Machine-learning estimates, not calculations

tetragonal SrTiO$_{3}$ in I4/mcm, aluminum–nitrogen complex ($\mathrm{Al_{Ti}}$–$\mathrm{N_{O}}$) by ML-HSE06 -> binding energy E$_{b}$ (positive means attraction) for ($\mathrm{Al_{Ti}}$-$\mathrm{N_{O}}$) (q = +3) from $\mathrm{Al_{Ti}}$ (q = -1) + $\mathrm{N_{O}}$ (q = +4) 0.96 eV